Estimated by a model fitted to DFT

## α-quartz silica (P3₂21), C replacing O paired with Sr replacing Si
surrogate hybrid DFT (HSE06) results
remark: shallow levels aren't counted
ε(+/2+) − E_v: 2.54 eV